Estimated by a model fitted to DFT

Calculations on a sodium dopant on a zirconium site complexed with a titanium dopant on a zirconium site (Na_Zr–Ti_Zr) in m-zirconium dioxide with estimated hybrid DFT (HSE06) (remark: shallow levels aren't counted) yield an ε(-1/-3) − E_v of 1.7 eV.
Calculations on a titanium dopant on a boron site complexed with interstitial chlorine (Ti_B–Cl_i) in hexagonal boron nitride with ML-estimated hybrid DFT (HSE06) (remark: shallow levels aren't counted) yield an acceptor ionization energy (0/-1) of 3.98 eV.
Calculations on a niobium dopant on a beryllium site complexed with interstitial hydrogen (Nb_Be–H_i) in alpha-beryllia with ML-predicted hybrid DFT (HSE06) (remark: shallow levels aren't counted) yield an acceptor ionization energy (0/-1) of 7.61 eV.
Calculations on an aluminum dopant on a tungsten site complexed with a tellurium dopant on a sulfur site (Al_W–Te_S) in tungstenite (tungsten disulphide) in #194 with ML-hybrid DFT (HSE06) (remark: shallow levels aren't counted) yield an ε(-1/-2) − E_v of 0.6 eV.
With estimated hybrid DFT (HSE06), we obtain for a lithium dopant on a gallium site complexed with a titanium dopant on a gallium site (Li_Ga–Ti_Ga) in wurtzite gallium(III) nitride in #186 (remark: shallow levels aren't counted) an ε(+1/0) − E_v of 0.15 eV.
With ML-predicted hybrid DFT (HSE06), we obtain for a nitrogen dopant on an oxygen site complexed with a vacancy on the oxygen sublattice (N_O–V_O) in polar orthorhombic hafnia in #29 (remark: shallow levels aren't counted) an ε(+5/+3) − E_v of 1.3 eV.
With surrogate hybrid DFT (HSE06), we obtain for a boron dopant on a carbon site complexed with a germanium dopant on a silicon site (B_C–Ge_Si) in 3C-silicon carbide (remark: shallow levels aren't counted) an ε(+1/0) − E_v of 0.16 eV.
Calculations on an iodine dopant on an oxygen site complexed with interstitial carbon (I_O–C_i) in sapphire (aluminum oxide) with ML-estimated hybrid DFT (HSE06) (remark: shallow levels aren't counted) yield an ε(+3/+2) − E_v of 2.18 eV.
With ML-hybrid DFT (HSE06), we obtain for B on Hf's site next to P on Hf's site in HfZrO4 in Pc (an ordered alloy) (remark: shallow levels aren't counted) an ε(-4/-5) − E_v of 5.52 eV.
Calculations on an indium dopant on an aluminum site complexed with a vacancy on the nitrogen sublattice (In_Al–V_N) in 2H-aluminum nitride with ML-hybrid DFT (HSE06) (remark: shallow levels aren't counted) yield an ε(+3/+2) − E_v of 0.52 eV.
Calculations on a fluorine dopant on an oxygen site complexed with interstitial chromium (F_O–Cr_i) in bixbyite indium(III) oxide in #206 with ML-estimated hybrid DFT (HSE06) (remark: shallow levels aren't counted) yield an ε(+4/+3) − E_v of 1.01 eV.
Calculations on a zinc dopant on a lanthanum site complexed with a zirconium dopant on a lanthanum site (Zn_La–Zr_La) in hexagonal lanthana with estimated hybrid DFT (HSE06) (remark: shallow levels aren't counted) yield an ε(+1/0) − E_v of 0.78 eV.
With ML-hybrid DFT (HSE06), we obtain for a substitutional silicon impurity complexed with a carbon interstitial (Si_C–C_i) in cubic diamond (carbon) (remark: shallow levels aren't counted) an ε(+1/0) − E_v of 1.18 eV.
With ML-estimated hybrid DFT (HSE06), we obtain for C on Si's site next to Li on Si's site in Si2N2O in Cmc21 (remark: shallow levels aren't counted) an acceptor ionization energy (0/-1) of 1.51 eV.
Calculations on a fluorine dopant on an oxygen site complexed with interstitial potassium (F_O–K_i) in bixbyite scandia with ML-predicted hybrid DFT (HSE06) (remark: shallow levels aren't counted) yield an ε(+2/0) − E_v of 4.87 eV.
With estimated hybrid DFT (HSE06), we obtain for interstitial hydrogen complexed with interstitial lithium (H_i–Li_i) in β-gallium(III) oxide in #12 (remark: shallow levels aren't counted) an ε(+2/0) − E_v of 4.06 eV.
With surrogate hybrid DFT (HSE06), we obtain for a tantalum dopant on a molybdenum site complexed with interstitial nickel (Ta_Mo–Ni_i) in 2H-molybdenum disulphide (remark: shallow levels aren't counted) an acceptor ionization energy (0/-1) of 1.2 eV.
With surrogate hybrid DFT (HSE06), we obtain for a substitutional phosphorus impurity complexed with interstitial cobalt (P_Si–Co_i) in diamond cubic silicon (remark: shallow levels aren't counted) an ε(+1/0) − E_v of 0.85 eV.
With surrogate hybrid DFT (HSE06), we obtain for a phosphorus dopant on an oxygen site complexed with a phosphorus dopant on a tin site (P_O–P_Sn) in α-stannous oxide in #129 (remark: shallow levels aren't counted) an ε(+2/0) − E_v of 0.05 eV.
With estimated hybrid DFT (HSE06), we obtain for S on N's site next to a vacancy of N in beta-Si3N4 in P63/m (remark: shallow levels aren't counted) an acceptor ionization energy (0/-1) of 4.29 eV.
With ML-hybrid DFT (HSE06), we obtain for O on Si's site next to interstitial O in zinc-blende SiGe in F-43m (an ordered alloy) (remark: shallow levels aren't counted) an ε(-1/-2) − E_v of 1.02 eV.
With surrogate hybrid DFT (HSE06), we obtain for a nitrogen dopant on an oxygen site complexed with a tellurium dopant on an oxygen site (N_O–Te_O) in rutile stannic oxide (remark: shallow levels aren't counted) an ε(+5/+4) − E_v of 0.01 eV.
With surrogate hybrid DFT (HSE06), we obtain for arsenic on the gallium site complexed with interstitial lithium (As_Ga–Li_i) in cubic gallium(III) arsenide (remark: shallow levels aren't counted) an ε(+3/+2) − E_v of 0.08 eV.
Calculations on a lithium dopant on a silicon site complexed with a lithium dopant on a silicon site (Li_Si–Li_Si) in alpha-quartz silicon dioxide with estimated hybrid DFT (HSE06) (remark: shallow levels aren't counted) yield an ε(-2/-4) − E_v of 5.28 eV.